Estimated by a model fitted to DFT

Calculations on the first-neighbour pair formed by C on the Si sublattice and S occupying one N site in β-Si3N4 with ML-predicted HSE06 yield a binding energy (Fermi level at the conduction band's bottom) of 1.95 eV.